According to an ML model of a dielectric-dependent hybrid + SOC, β-In0.25Ga1.75O3/β-Al0.25In0.25Ga1.5O3 on β-Al0.75Ga1.25O3(010) (remark: this method failed a lab check) has a valence band offset of β-In0.25Ga1.75O3 with respect to β-Al0.25In0.25Ga1.5O3 of -0.04 eV. At the ML-r²SCAN+rVV10 level, V (110)/MoC (10−10) (remark: this method failed a lab check) shows an interface separation energy of 6.28 J/m².